Estimated by a model fitted to DFT

Formula & Method & Remark & Work of separation [J m⁻²] \\
\hline
cubic TaN(100) on orthorhombic ScGe(001) & surrogate r2SCAN+rVV10 & - & 1.89 \\
hexagonal BN(0001) on trigonal MgBe$_{2}$N$_{2}$(0001) & surrogate r2SCAN+rVV10 & - & 0.29 \\
tetragonal CoPt(100) on rhombohedral AgInO$_{2}$(11$\bar{2}$0) & surrogate r2SCAN+rVV10 & this method failed a lab check: work of separation & 2.14 \\
cubic MgTe$_{2}$(100) on tetragonal Sr$_{4}$As$_{2}$O(001) & surrogate r2SCAN+rVV10 & - & 1.4 \\
Ru(0001)–SnO$_{2}$(101) interface & surrogate r2SCAN+rVV10 & this method failed a lab check: a work of adhesion's change between two substrates & 2.51 \\
orthorhombic CrB$_{4}$(001) on cubic HfIr$_{3}$(111) & surrogate r2SCAN+rVV10 & - & 5.2 \\
cubic CuS$_{2}$(110) on cubic PaN(100) & surrogate r2SCAN+rVV10 & - & 2.93 \\
trigonal Cs$_{2}$PtC$_{2}$(11$\bar{2}$0) on rhombohedral B(01$\bar{1}$2) & surrogate r2SCAN+rVV10 & - & 1.19 \\
cubic NiAl(110) on orthorhombic BaCu$_{2}$S$_{2}$(100) & surrogate r2SCAN+rVV10 & this method failed a lab check: work of separation & 1.76 \\
cubic YSb(100) on orthorhombic Cu$_{2}$MgSiS$_{4}$(010) & surrogate r2SCAN+rVV10 & this method failed a lab check: work of separation & 0.49 \\
CuAu(101)–IrO$_{2}$(101) interface & surrogate r2SCAN+rVV10 & this method has passed no lab check, and failed one on pairs that react & 1.8 \\
cubic Ir(111) on tetragonal Ca$_{4}$Bi$_{2}$O(001) & surrogate r2SCAN+rVV10 & this method failed a lab check: work of separation & 1.98 \\